A machine-learned model estimated all of the following values to approximate the stated functional; they are not calculations or measurements. Some random noise has been added.

Here the work of adhesion (energy per area to part the interface into relaxed surfaces, leaving the impurity where the energy is lower) for BeO(112̄0) covered first with fluorine at 3.9 atoms per nm² and then with Au(111) (remark: this method failed a lab check: a work of adhesion's change between two substrates) is given by ML-r²SCAN+rVV10 as 1.1 J m⁻².
In ML-HSE06, the binding energy of the complex (positive means attraction) for neutral pair from neutral constituents associated with C replacing N adjacent to a B self-interstitial in zinc-blende BN is 5.00 eV.
Modelling an interstitial silver atom at the interface that Si(111) forms with Ta₅Si₃ (remark: an idealized interface) with ML-r2SCAN, one finds that the bulk-to-interface transfer energy (dopant energy at the best interface site minus that in the semiconductor) is -1.6 eV.
ML-r2SCAN | the Pd(111)-on-BaO(001) interface carrying 7.5e14 nitrogen atoms per square centimetre (remark: not checked against measurements) | film-substrate work of separation (including relaxation, with the impurity remaining on the surface where it is more stable) | 0.6 J m⁻²
Note that the ML-r2SCAN segregation energy per dopant atom for an extra zinc atom between lattice sites where HfO₂ meets Si(100) (remark: an idealized interface; a learned potential made the glass) is -2.4 eV.
According to ML-r2SCAN, the minimum segregation energy (interface minus semiconductor interior, at the most favourable site) for the vanadium interstitial at the buried interface of Ta₀.₇Ga₀.₃O₂.₂-covered Si(100) (remark: an idealized interface; a learned potential made the glass) equals about -0.12 eV.
The predicted binding energy of the complex (positive if bound) for neutral defects for the Liᵢ–Ru(Ge) center in zinc-blende GeSi (ordered arrangement of the alloy atoms), using ML-HSE06, is 1.4 eV.
When a vacancy of W next to interstitial S in 2H-WSe2 (P63/mmc) is treated with ML-HSE06, the pairing energy (neutral defects, > 0 is attractive) is 2.14 eV.
The ML-r2SCAN result for the interfacial segregation energy (energy at the preferred interface site, taking the semiconductor interior as zero) of a single carbon interstitial at the interface of Ge(100) with an overlayer of Lu₂O₃ (remark: an idealized interface; a learned potential made the glass) is -1.42 eV.
With the ML-HSE06 functional, the binding energy of the complex (positive = bound) for neutral pair from neutral constituents for the Va_Ge-Se_Ge associate in α-Ge works out to 2.0 eV.
We report the ML-HSE06 trap binding energy (last interstitial only, all species neutral, positive if trapped) for the defect in diamond cubic Si (Fd-3m) made by adding a single boron interstitial to a vacancy decorated with four S on adjacent substitutional sites as 1.33 eV.
